interface of InAlSb (In fraction 0.5625) with Al<sub>0.8125</sub>Ga<sub>0.1875</sub>As<sub>0.375</sub>Sb<sub>0.625</sub>, strained to InP (001) by ML-HSE06 + SOC (remark: this method failed a lab check) -> conduction-band offset (second layer minus the first layer) 0.16 eV
Pd<sub>3</sub>Co gate electrode on a-HfO<sub>2</sub>, interfacial oxygen 7 nm⁻² by ML-r²SCAN (remark: a learned potential made the glass; this method failed a lab check) -> effective work function 6.00 eV
PtTi2O6 (P42/mnm) by ML-r²SCAN+U -> effective hole mass 2.38 m₀
Mg<sub>3</sub>Hg<sub>3</sub>Sb<sub>12</sub>Se<sub>23</sub>S (R-3m, #166), missing Se atom, in the growth limit that most favours this defect by ML-r²SCAN with HSE06 band edges (remark: further charges may be stable) -> ΔH<sub>f</sub> (E<sub>F</sub> = E<sub>VBM</sub> + E<sub>g</sub>/2) 0.81 eV
monolayer TiS3 on Y(0001) by ML-r²SCAN+rVV10 -> energy per unit area to separate the interface into unrelaxed slabs 6.11 J m-2
CuVWO6 (R3) by ML-r²SCAN+U -> formation enthalpy -1.95 eV/atom
ZnCdCo<sub>2</sub>ReO<sub>7</sub> (P-1, #2) by ML-r²SCAN (remark: without LO-TO splitting) -> ω<sub>max</sub>(Γ) 753 1/cm
ThC4 (P4/mbm) by ML-r²SCAN -> shear modulus G 84 GPa
ZnCoFe<sub>4</sub>O<sub>8</sub> (zinc cobalt iron oxide) (R3m, #160), for T = 300 K by ML-r²SCAN+U -> phonon thermal conductivity of the isotopically pure crystal 16.7 W/mK
NiAlSiO<sub>4</sub>(OH) (P2<sub>1</sub>/c, #14), (001)-oriented surface, from the bulk band edges by ML-HSE -> E<sub>vac</sub> − E<sub>VBM</sub> 8.03 eV
MgFeIr intermetallic (R-3m, #166), (01-12)-oriented surface by ML-r²SCAN -> work function Φ 3.98 eV
InGaO<sub>3</sub> (indium gallium oxide) (R-3, #148), Si at the Ga position by ML-r²SCAN with HSE06 band edges (remark: further charges may be stable) -> (+1/0) donor level above the valence band 3.39 eV
Ba<sub>3</sub>Ge<sub>2</sub>S<sub>7</sub> (I4/mmm, #139), (001)-oriented surface by ML-r²SCAN -> DFT-r2SCAN adsorption energy of atomic hydrogen 0.74 eV
cubic perovskite BaThO<sub>3</sub> by ML-r²SCAN, averaged at 300 K, over all directions -> average hole effective mass 1.04 m₀
C<sub>12</sub>H<sub>18</sub>O<sub>2</sub>S (P-1, #2) by ML-r²SCAN -> clamped-ion dielectric permittivity ε(∞) 2.64
K3Ac(AsO4)2 (P21), (001) surface, from the bulk band edges by ML-r²SCAN -> E<sub>vac</sub> − E<sub>VBM</sub> 5.94 eV